Machine-learning estimates, not calculations

MoO₂(101̄) (P2₁/c) grown on IrF₃(101̄4) (R3̄c); estimated r2SCAN+rVV10 (remark: this method failed a lab check: work of separation); work of separation 2.1 J/m²
MgMoN₂(0001) (P6₃/mmc) grown on ZnO(112̄0) (P6₃mc); estimated r2SCAN+rVV10; work of separation 2.29 J/m²
CaSe(100) (Fm3̄m) grown on Rb₂HgO₂(001) (I4/mmm); estimated r2SCAN+rVV10; work of separation 0.45 J/m²
Ti₅Si₄(001) (P4₁2₁2) grown on LaMg(110) (Pm3̄m); estimated r2SCAN+rVV10; work of separation 2.53 J/m²
Ta(110) (Im3̄m) grown on SrGa₄(101) (I4/mmm); estimated r2SCAN+rVV10; work of separation 3.21 J/m²
Pt₃Ge(112) (I4/mcm) grown on BaMg₂Sb₂(101̄1) (P3̄m1); estimated r2SCAN+rVV10 (remark: this method failed a lab check: work of separation); work of separation 1.88 J/m²
NbIr₃(111) (Pm3̄m) grown on Ba₄Sb₂O(101) (I4/mmm); estimated r2SCAN+rVV10 (remark: this method failed a lab check: work of separation); work of separation 1.74 J/m²
NiGe(101) (Pnma) grown on Be(0001) (P6₃/mmc); estimated r2SCAN+rVV10; work of separation 3.05 J/m²
F-43m ZnSe(110) on P-4m2 AlGaAs2(112) [zincblende (110)]; estimated r2SCAN+rVV10; work of separation 1.44 J/m²
Mg₄Nb₂O₉(0001) (P3̄c1) grown on Na₃P(101̄0) (P6₃/mmc); estimated r2SCAN+rVV10; work of separation 1.63 J/m²
R-3m RbLaSe2(10-14) on F-43m AlP(110); estimated r2SCAN+rVV10; work of separation 0.46 J/m²
Ti₃Ge(110) (I4̄) grown on ScPtSb(110) (F4̄3m); estimated r2SCAN+rVV10 (remark: this method failed a lab check: work of separation); work of separation 2.27 J/m²
Nb₂C(100) (Pnma) grown on FeCo(110) (Pm3̄m); estimated r2SCAN+rVV10; work of separation 3.3 J/m²
LaAlO₃(112̄0) (R3̄c) grown on ScNiBi(110) (F4̄3m); estimated r2SCAN+rVV10; work of separation 1.12 J/m²
TiAl(101) on GeO₂(110) (rutile structure); estimated r2SCAN+rVV10 (remark: this method failed a lab check: a work of adhesion's change between two substrates); work of separation 2.21 J/m²
InGaP₂(112) (P4̄m2) [zincblende (110)] grown on Ag₂SO₄(011) (Fddd); estimated r2SCAN+rVV10; work of separation 1.29 J/m²